Neither calculated nor measured, every value below is a machine-learned model's estimate of what the named method would find. Some random noise has been added.

Our estimated HSE06 estimate of the defect binding energy (pair and separate parts all uncharged, positive means bound) for the Fe_i defect as a nearest neighbour of As at a site normally held by S in bulk 2H-MoS2 is about 1.6 eV.
Within the estimated HSE06 approximation, the defect-pair binding energy for the nearest-neighbour configuration of a substitutional W atom and one Ti atom in an interstitial position in Si (Fd-3m) (remark: all defects neutral) takes the value 2.1 eV.
The estimated HSE06 value of the pairwise binding energy for a defect pair in monolayer WSe2 with a single Zr adatom next to substitutional Ca on the W site (remark: all defects neutral) is 1.8 eV.
Note on an interstitial Cu atom at the junction of amorphous Hf0.7Al0.3O1.59N0.18 and SiGe(001) (remark: an idealized interface; a learned potential made the glass): segregation energy per dopant atom with estimated r2SCAN is -0.8 eV.
In the case of the Se2V cluster in germanium, the cluster binding energy (isolated neutral vacancy and dopants minus the neutral cluster) from estimated HSE06 is 4.4 eV.
The estimated HSE06 result for the defect-defect binding energy of Pd substituting for Ge and Cu substituting for Ge on neighbouring sites in germanium (remark: all defects neutral) is 0.77 eV.
Within estimated r2SCAN+rVV10, the interfacial work of separation for the Cu(111)/monoclinic tungsten trioxide-type WO3(010) boundary decorated with Mg at a coverage of 0.45 ML (remark: this method failed a lab check: a work of adhesion's change between two substrates) comes to about 1.8 J/m².
For a system consisting of the complex formed when a single Li interstitial joins a vacant site bordered by one S in substitutional positions in silicon (remark: all defects neutral), the estimated HSE06 interstitial trapping energy is 1.7 eV.
Method: estimated HSE06; property: binding energy of the added interstitial; structure: the complex formed when one Cu atom in an interstitial position joins a vacant site bordered by four P in substitutional positions in germanium (remark: all defects neutral); value: 3.69 eV.
